{"compound": "Cs2La9Sc3CdGeTe22", "space_group": "P-1", "method": "ML-r2SCAN+rVV10", "K_0 [GPa]": 23.9}
{"compound": "CuPtSbS3", "space_group": "P212121", "method": "ML-DFT-r2SCAN", "K_0 [GPa]": 62}